hexagonal Y₃CoN₃Ge₂ (P6̄2m, hexagonal) by ML-r2SCAN meta-GGA => predicted band-gap energy 0.0 eV
P21/c As2Se3(010) on Fd-3m Si(100) by ML-r2SCAN+rVV10 with HSE06 band edges => ΔEv (film relative to the substrate) -0.3 eV
rhombohedral SrHf₂O₂N₂(0001) slab (R3̄m, rhombohedral), from the bulk band edges by ML-r2SCAN meta-GGA => VBM depth below vacuum 2.3 eV
cubic K₂CaPuO₆ (Fm3̄m, cubic) by ML-r2SCAN meta-GGA => effective mass of holes 6 m_0
monoclinic K₂Rb₄Cd₂SbF₁₃ (P2₁/c, monoclinic) by ML-r2SCAN meta-GGA => predicted band-gap energy 4.0 eV
Ta (110)/NaF (110) interface by ML-r2SCAN+rVV10 with HSE06 band edges => Schottky barrier height for electrons 1.9 eV
cubic Si₁₀H₁₄S₃O₈P (I4̄3m, cubic) by ML-r2SCAN+rVV10 => effective mass of holes 10 m_0
Ba(BrO3)2 (Pa-3), neutral Ba vacancy, Ba-rich by ML-r2SCAN meta-GGA => formation energy 11.9 eV
tetragonal PbWO₄ (I4₁/a, tetragonal) by ML-r2SCAN meta-GGA (remark: without LO-TO splitting) => maximum zone-center phonon frequency (no LO-TO splitting) 911 1/cm
monoclinic In₂Te₅ (C2/m, monoclinic), temperature: 300 by ML-r2SCAN+rVV10 => Tr(κL)/3 of the isotopically pure material at room temperature (BTE, r2SCAN functional) 1.9 W/mK
melt-quenched amorphous silicon calcium oxide (Ca/(Si+Ca) = 0.17) by an ML model of a learned potential => mass density 2.4 g/cm^3
rhombohedral RbGdTe₂ (R3̄m, rhombohedral) by ML-r2SCAN+rVV10 => electron effective mass m* 0.6 m_0
largely disordered BeRh on amorphous SiO2 by ML-r2SCAN meta-GGA (remark: a learned potential made the glass; this method failed a lab check) => gate electrode EWF 4.3 eV
CuAu (101)/LaAlO₃ (101̄4) interface by ML-r2SCAN+rVV10 with HSE06 band edges => Schottky barrier height for electrons 1.8 eV
rock-salt CdO (100) grown on cubic InP (111)B by ML-r2SCAN+rVV10 with HSE06 band edges => ΔEv (film relative to the substrate) -1.1 eV
hexagonal Zr₃MoN₅ (P6₃/mcm, hexagonal) by ML-r2SCAN meta-GGA => predicted band-gap energy 0.0 eV
orthorhombic TiSn₃O₈ (Immm, orthorhombic), Hᵢ center by ML-r2SCAN with HSE06 band edges (remark: further charges may be stable) => (+/0) defect level above the top of the valence band 3.1 eV
crystalline Nb3VN4 on amorphous HfO2 by ML-r2SCAN meta-GGA (remark: a learned potential made the glass; this method failed a lab check) => gate electrode EWF 3.7 eV
I4/mmm Ba2SnO4(001) on I-42d CuAlS2(110) by ML-r2SCAN+rVV10 with HSE06 band edges => ΔEv (film relative to the substrate) -1.1 eV
triclinic BaAg₂SiTeS₃ (P1, triclinic) by ML-r2SCAN+rVV10 => electron effective mass m* 0.3 m_0
hexagonal AlN (101̄0) grown on cubic HfO₂ (110) by ML-r2SCAN+rVV10 with HSE06 band edges => ΔEv (film relative to the substrate) 1.2 eV
melt-quenched amorphous Al-Ga-Sc-O-N (cation ratio Al:Ga:Sc = 43:36:21, N/(N+O) = 0.06) by ML-r2SCAN meta-GGA (remark: a learned potential made the glass) => predicted bandgap with tail states 3.4 eV
Ba2Pd2Ga3 (C2/c), neutral Ga vacancy, Ga-rich by ML-r2SCAN meta-GGA => formation energy 1.4 eV
monoclinic NaBaO(OH) (P2₁, monoclinic), Cl_O center, in the growth that favours it most by ML-r2SCAN with HSE06 band edges (remark: further charges may be stable) => formation energy ΔEf with the Fermi level at the center of the bandgap 1.8 eV
orthorhombic PbZrO₃ (100) covered by orthorhombic NiSi (001) by ML-r2SCAN+rVV10 (remark: this method failed a lab check) => ideal work of separation 1.2 J m⁻²
Al3O3N (Pnma), at 300 K by ML-r2SCAN meta-GGA => lattice thermal conductivity κl in the absence of isotopic disorder 38 W/mK
PbHf₀.₂₅Ti₀.₇₅O₃–NaTa₀.₂₅Sb₀.₇₅O₃ heterointerface, pseudomorphic on LaAl₀.₅Ga₀.₅O₃(001) by an ML model of a dielectric-dependent hybrid + spin-orbit coupling (remark: this method failed a lab check) => ΔEc (second layer relative to the first layer) 0.3 eV
Ba2AuScO6 (R-3m) by ML-r2SCAN meta-GGA (remark: without LO-TO splitting) => maximum zone-center phonon frequency (no LO-TO splitting) 729 1/cm
Hf₂Si on Ga₂AsP (110) by ML-r2SCAN meta-GGA => energy per unit interface area 0.7 J m⁻²
rhombohedral La₅Ta₄Ni₄Ge₉ (R3̄m, rhombohedral) by ML-r2SCAN meta-GGA => enthalpy of formation -0.7 eV/atom
triclinic Sr₂Ca₃Ag₅Rh₅F₃₀ (P1̄, triclinic), at 300 K by ML-r2SCAN meta-GGA => lattice thermal conductivity κl in the absence of isotopic disorder 0.8 W/mK
tetragonal Mn₂GaGe(102) slab (P4/mmm, tetragonal) by ML-RPBE => CH₃ adsorption energy (RPBE) 0.9 eV